Estimated by a model fitted to DFT

{"compound": "Im-3m Cr(110) grown on P4mm PbTiO3(100)", "method": "ML-r2SCAN+rVV10", "remark": "this method failed a lab check: work of separation", "work of separation [J/m²]": 2.28}
{"compound": "Im-3m Mo(110) grown on I-42d CaGeN2(110)", "method": "ML-r2SCAN+rVV10", "remark": "this method failed a lab check: work of separation", "work of separation [J/m²]": 2.66}
{"compound": "R-3m Sb(0001) grown on Fd-3m ZrW2(100)", "method": "ML-r2SCAN+rVV10", "work of separation [J/m²]": 2.79}
{"compound": "Pm-3m TbZn(110) on P63/mmc MnTe(0001)", "method": "ML-r2SCAN+rVV10", "remark": "this method failed a lab check: work of separation", "work of separation [J/m²]": 1.38}
{"compound": "P63/mmc Pm(0001) grown on Fd-3m Ti2C(111)", "method": "ML-r2SCAN+rVV10", "work of separation [J/m²]": 3.39}
{"compound": "Fd-3m Bi2Ru2O7(100) grown on Pm-3m TmIn3(100)", "method": "ML-r2SCAN+rVV10", "work of separation [J/m²]": 3.41}
{"compound": "Fd-3m LaRh2(100) on Pm-3m YbIn(110)", "method": "ML-r2SCAN+rVV10", "work of separation [J/m²]": 2.64}
{"compound": "Ba(110) on TiSi2(001) (C49 structure)", "method": "ML-r2SCAN+rVV10", "remark": "this method has passed no lab check, and failed one on pairs that react", "work of separation [J/m²]": 1.55}
{"compound": "P63/mmc ZrNi3(0001) grown on Pnma LaGaO3(110)", "method": "ML-r2SCAN+rVV10", "remark": "this method failed a lab check: work of separation", "work of separation [J/m²]": 2.31}
{"compound": "P-3m1 TiTe2(0001) grown on Fm-3m LaTe(100)", "method": "ML-r2SCAN+rVV10", "work of separation [J/m²]": 1.11}
{"compound": "P-43m Cu3TaTe4(110) on P21/c XeF4(10-2)", "method": "ML-r2SCAN+rVV10", "work of separation [J/m²]": 1.52}
{"compound": "LiNbO3(11−20) (lithium niobate type) with a Ce(111) overlayer", "method": "ML-r2SCAN+rVV10", "remark": "this method failed a lab check: a work of adhesion's change between two substrates", "work of separation [J/m²]": 2.02}
{"compound": "P-421c Pd4Se(100) grown on I4mm BaSrTi2O6(100) [perovskite (110)]", "method": "ML-r2SCAN+rVV10", "remark": "this method failed a lab check: work of separation", "work of separation [J/m²]": 1.3}
{"compound": "P4/mmm TaRu(101) grown on P63mc BeO(11-20)", "method": "ML-r2SCAN+rVV10", "remark": "this method failed a lab check: work of separation", "work of separation [J/m²]": 1.12}
{"compound": "B-terminated AlB2(0001) (aluminium diboride type) with a Zr(0001) overlayer", "method": "ML-r2SCAN+rVV10", "remark": "this method has passed no lab check, and failed one on pairs that react", "work of separation [J/m²]": 5.23}
{"compound": "P4/mmm CoPt(001) grown on Cmcm Sr3Sn2O7(100)", "method": "ML-r2SCAN+rVV10", "remark": "this method failed a lab check: work of separation", "work of separation [J/m²]": 0.83}
{"compound": "Fm-3m Ag(100) on P42/n Nb3Si(100)", "method": "ML-r2SCAN+rVV10", "work of separation [J/m²]": 2.54}
{"compound": "InTaO4(−111) (wolframite type) with an Ir(111) overlayer", "method": "ML-r2SCAN+rVV10", "remark": "this method failed a lab check: a work of adhesion's change between two substrates", "work of separation [J/m²]": 1.34}
{"compound": "P63/mcm Hf5Si3(10-10) on Pnma Ru2Si(001)", "method": "ML-r2SCAN+rVV10", "work of separation [J/m²]": 4.71}
{"compound": "Ti-terminated Ti3SiC2(0001) (312 MAX type) with a Ni(001) overlayer", "method": "ML-r2SCAN+rVV10", "remark": "this method has passed no lab check, and failed one on pairs that react", "work of separation [J/m²]": 5.32}
{"compound": "Fm-3m KI(110) grown on Aem2 Bi2TeO5(100)", "method": "ML-r2SCAN+rVV10", "work of separation [J/m²]": 0.26}
{"compound": "I-42d ZnSnAs2(110) grown on Pm-3m Ca3BiN(110)", "method": "ML-r2SCAN+rVV10", "work of separation [J/m²]": 0.99}
{"compound": "Pm-3m SmRh(110) grown on I4/mmm Ba2ZrS4(001)", "method": "ML-r2SCAN+rVV10", "remark": "this method failed a lab check: work of separation", "work of separation [J/m²]": 1.31}
{"compound": "Fm-3m Co2FeGa(100) grown on F-43m InP(110)", "method": "ML-r2SCAN+rVV10", "remark": "this method failed a lab check: work of separation", "work of separation [J/m²]": 2.46}
{"compound": "I41/amd Mo2N(001) grown on Pnma LaYO3(001)", "method": "ML-r2SCAN+rVV10", "remark": "this method failed a lab check: work of separation", "work of separation [J/m²]": 1.59}
{"compound": "P6/mmm TiB2(10-11) on Cmcm Pd3S(111)", "method": "ML-r2SCAN+rVV10", "work of separation [J/m²]": 3.26}
{"compound": "Im-3m Na(111) grown on P-3m1 Ni2In3(10-10)", "method": "ML-r2SCAN+rVV10", "work of separation [J/m²]": 1.38}
{"compound": "P63/mmc SrAgP(10-10) grown on P-3m1 CaMg2As2(10-11)", "method": "ML-r2SCAN+rVV10", "work of separation [J/m²]": 0.88}
{"compound": "Fm-3m Au(100) grown on Cmce LaOS(110)", "method": "ML-r2SCAN+rVV10", "remark": "this method failed a lab check: work of separation", "work of separation [J/m²]": 0.95}
{"compound": "Fdd2 Ag2O3(110) grown on P63/mmc WSe2(0001)", "method": "ML-r2SCAN+rVV10", "work of separation [J/m²]": 0.82}
{"compound": "P21/m TaSe3(10-2) grown on Pm-3m YAg(110)", "method": "ML-r2SCAN+rVV10", "work of separation [J/m²]": 1.96}
{"compound": "P63/mmc Co(0001) grown on P6/mmm LaCu2(10-11)", "method": "ML-r2SCAN+rVV10", "work of separation [J/m²]": 3.09}